Estimated by a model fitted to DFT

4H-silicon carbide (P6$_{3}$mc), substitutional B impurity at the Si site adjacent to a substitutional As impurity at the C site
functional: ML-predicted HSE06
association energy (isolated defects minus complex) for ($\mathrm{As_{C}}$–$\mathrm{B_{Si}}$)$^{0}$ from $\mathrm{As_{C}}^{+}$ + $\mathrm{B_{Si}}^{-}$: 1.58 eV

θ-alumina (C2/m), Cu in an interstitial position adjacent to a substitutional Hf impurity at the Al site
functional: ML-HSE06
remark: shallow levels aren't counted
transition level ε(4+/3+) measured from the VBM: 0.02 eV

hafnium oxide (Pca2$_{1}$), substitutional P impurity at the O site adjacent to a substitutional N impurity at the O site
functional: surrogate HSE06
association energy (isolated defects minus complex) for neutral pair from neutral constituents: 2.08 eV

tetragonal zirconia, interstitial Cr ($\mathrm{Cr_{i}}$) diffusion, charge state 0
functional: estimated HSE06
migration barrier: 1.84 eV